Rough figures, taken from calculations and perturbed at random.

With approximate r²SCAN with hybrid band edges, the E_v(semiconductor) - E_v(insulator) for the gallium nitride–Er2Mg2O5 interface (remark: a learned potential made the glass; 4f levels left out) is 1.5 eV.
For BaTiO3/SrZr0.25Ti0.75O3 on SrTiO3(001) (remark: this method failed a lab check: barrier for electrons), the E_c(second layer) - E_c(first layer) at the approximate dielectric-dependent hybrid with spin–orbit coupling level of theory is about -0.13 eV.
In the approximate HSE06 with spin–orbit coupling description of an In0.5625Al0.25Ga0.1875P/In0.4375Al0.3125Ga0.25P heterostructure grown on GaAs(110), the E_c(second layer) - E_c(first layer) is 0.00 eV.
We report the approximate r²SCAN+rVV10 with HSE06 band edges E_c(film) - E_c(substrate) for P42/nmc HfO2(100) on Pna21 CdP2(100) as about 1.7 eV.
When a gallium phosphide/Al0.8125Ga0.1875As heterostructure grown on Al0.9375Ga0.0625P(001) is treated with approximate HSE06 with spin–orbit coupling, the E_v(first layer) - E_v(second layer) is -0.12 eV.
For Sn for Si in plane 5 (site 4, with 4 Si as neighbours) at a contact of amorphous Ti0.33Si0.67 on Si, sample 4, the approximate r²SCAN (VASP, relaxed) change in electron barrier height (ΔΦ_B,n) is about -0.1 eV.
Result for a Mg–Mg defect pair (Mg_Al–Mg_Al) in wurtzite AlN, approximate PBE0 level, (−/2−) level relative to the valence band maximum: 1.9 eV.
